# Estimates from a network trained on simulations for real and hypothetical materials

We ran ML-r2SCAN+rVV10 on amorphous Ti53Hf47 oxide (remark: a learned potential made the glass) and found that its per-atom formation energy is -3.51 eV per atom.